Mn4BN3 (Pm-3m) by ML-PBEsol + spin-orbit coupling → intrinsic resistivity at 300 K 51 uOhm cm
P-3m1 Ta2C(01-11) on F-43m AlAs(110) by ML-r2SCAN+rVV10 (remark: this method failed a lab check) → work of separation 1.90 J m-2
Al$_2$F$_{19}$In$_7$Pt (C2/m) by ML-r²SCAN → average LTC at 300 K excluding isotope scattering, from r2SCAN Boltzmann transport calculations 0.90 W m-1 K-1
Ta$_2$Si(101)/Sr$_3$BiN(100) junction by ML-r2SCAN+rVV10 (remark: this method failed a lab check) → work of separation 2.09 J m-2
I$_4$MnRb$_2$(010) surface (C2), from the bulk band edges by ML-r2SCAN+rVV10 → ionization energy 5.97 eV
Cl$_6$Cu$_2$Ru (R$\bar{3}$) by ML-r2SCAN+rVV10 → estimated E$_g$ 0.04 eV
Br$_2$O$_6$Pd (P$\bar{1}$) by ML-r2SCAN+rVV10 → CBM effective mass 2.63 m_e
bilayer ZrTe2 by ML-r2SCAN+rVV10 (remark: this method failed a lab check) → work of separation 0.323 J m-2
AlMgScSe$_4$ (Pnma) by ML-r²SCAN (remark: without LO-TO splitting) → highest phonon wavenumber at q = 0 (without LO–TO splitting) 409 1/cm
Bi$_4$MgNi$_{15}$ (P4/mmm) by ML-r²SCAN → plasma frequency ω$_p$ 2.47 eV
Ir$_4$NiY(112) surface (Cmcm) by ML-BEEF-vdW, on RPBE's structures → Cl adsorption energy (BEEF-vdW) -1.56 eV
GeSi39C40 (P3m1) by ML-r2SCAN+rVV10 → shear modulus 205 GPa
amorphous Si82Sr18 oxynitride with 32% N by ML-HSE (remark: a learned potential made the glass) → estimated band gap including tail states 4.36 eV
Al$_2$Sb$_3$Tl (Cc) by ML-r2SCAN and r2SCAN+rVV10 → static k value 15.4
Al-O-N glass (N/(N+O) = 0.23) by an ML model of a learned potential → density ρ 2.98 g/cm³
TiC(100)–ML α-In$_2$Se$_3$ (tetrahedral In down) interface by ML-r2SCAN+rVV10 with HSE06 band edges (remark: this method failed a lab check) → φ$_{Bn}$ 0.55 eV